Estimates from a network trained on simulations.

compound	symmetry	case	functional	remark	result
LiMgAlS3	Cc	-	ML-r²SCAN+D4	-	bulk modulus 50 GPa
Mn16VCr7S4O28	No. 176	-	ML-GW (G0W0@r²SCAN)	-	estimated band gap 1.8 eV
MgCo3Al2	P4/mmm	-	ML-r2SCAN	-	bulk modulus 129 GPa
V2Te6As8Se3	No. 166	-	ML-r²SCAN+rVV10	-	shear modulus 22 GPa
Li2Mo3S4	No. 148	(10-14) surface plane, from the bulk band edges	ML-HSE06	-	ionization potential 5.2 eV
NaSbO3/SrSnO3 heterojunction grown on LSAT(001)	-	-	an ML model of a dielectric-dependent hybrid with spin–orbit coupling	this method failed a lab check	hole barrier from the first layer into the second -0.2 eV
Zn2Ge2As2PN	No. 1	-	ML-PBEsol	-	bulk modulus 87 GPa
Mn2Cu3SiPd	No. 164	-	ML-r2SCAN	-	resistivity at 300 K 16 μΩ cm